All results below come from a machine-learned surrogate that estimates what the named method would give; none is a calculation or measurement. Some random noise has been added.

The ML-r2SCAN result for the relaxed separation work (lower of the values for leaving the impurity on the film or on the substrate) of the CuPd(110)/La<sub>2</sub>SiO<sub>5</sub>(-101) boundary decorated with B at a dose of 1.2e15 cm^-2 (remark: not checked against measurements) is about 0.8 J/m².
ML-r²SCAN+rVV10 | Cu(001) on ZnO(10-10) with B at 0.31 monolayer coverage between them (remark: this method failed a lab check: a work of adhesion's change between two substrates) | relaxed work of separation | about 2.57 J/m²
According to ML-r2SCAN, the work of separation after relaxation for an overlayer of Ni(001) on Y<sub>2</sub>SiO<sub>5</sub>(-111) with 1.3e15 F atoms per square centimetre at the buried interface (remark: not checked against measurements) equals 1.1 J/m².
Next is the CuPd(110)/rutile-structured GeO<sub>2</sub>(110) interface with 1.9 F atoms per square nanometre (remark: not checked against measurements), where ML-r2SCAN puts the relaxed work of separation (cost per unit area of detaching the film, with the impurity on the more favourable face) at 1.1 J/m².
Within ML-r²SCAN+rVV10, the relaxed adhesion energy (work per area to split the interface, minimized over which surface keeps the impurity) for a layer of Sn(100) on a substrate of β-gallia-structured Al<sub>2</sub>O<sub>3</sub>(100) with H at 1.20 monolayer coverage sandwiched between them (remark: this method failed a lab check: a work of adhesion's change between two substrates) comes to 0.4 J/m².
We report the ML-r²SCAN+rVV10 relaxed separation work for Ca(111)/TiN(110) with 1.3e15 Mg atoms per square centimetre between film and substrate (remark: this method has passed no lab check, and failed one on pairs that react) as 1.4 J/m².
Question: For the W(110)/LaAlO<sub>3</sub>(11-20) junction incorporating 1.2e15 atoms/cm² of N (remark: not checked against measurements), what is the separation energy per unit area (after relaxation, impurity kept on the side that minimizes the energy) in ML-r2SCAN? Answer: about 0.8 J/m².
In this work, the relaxed separation energy per unit area for an overlayer of Cu(001) on YOF(0001) with H at 6.7 atoms per nm² at the buried interface (remark: this method failed a lab check: a work of adhesion's change between two substrates) at the ML-r²SCAN+rVV10 level is 0.42 J/m².
The ML-r²SCAN+rVV10 relaxed work of separation (cost per unit area of detaching the film, with the impurity on the more favourable face) for rock salt-structured TaN(110) coated with Cr(110), with 13.5 atoms/nm² of Cl at the boundary (remark: this method has passed no lab check, and failed one on pairs that react) is 2.5 J/m².
The short answer is that the ML-r2SCAN film-substrate work of separation (including relaxation, with the impurity remaining on the surface where it is more stable) for La(111) on B-ended ZrB<sub>2</sub>(0001) with P at 6.4 atoms per nm² trapped beneath the film (remark: not checked against measurements) is 2.24 J/m².
As for the W(110)/LaScO<sub>3</sub>(100) boundary decorated with 6.6e14 atoms/cm² of C (remark: this method failed a lab check: a work of adhesion's change between two substrates), the impurity-modified work of separation with ML-r²SCAN+rVV10 comes out at about 1.78 J/m².
